These calculated values have been blurred a little, so none is exact

When the first-neighbour pair formed by one N atom in place of a host O atom and Sc occupying one Hf site in ferroelectric orthorhombic HfO2 is calculated with approximate HSE06, the binding energy with the Fermi level at mid-gap is -0.55 eV.